formula  method  remark  electron barrier from SrZr0.5Sn0.5O3 into Ba0.5Sr0.5ZrO3 [eV]
interface of SrZr0.5Sn0.5O3 with Ba0.5Sr0.5ZrO3 grown on BaTiO3(001)  an ML model of a dielectric-dependent hybrid + spin-orbit coupling  this method failed a lab check  -1.08